Task: estimate the ML-r2SCAN+rVV10 result for Ag3ZrSb4 [P-43m].
Answer: shear modulus μ 13.8 GPa

Q: What does ML-r2SCAN with HSE06 band edges give for a substitutional Co impurity at the Au site in Rb₄AuOBr [#107] (remark: further charges may be stable)?
A: The trap level E_t − E_v (+/0) is 0.91 eV.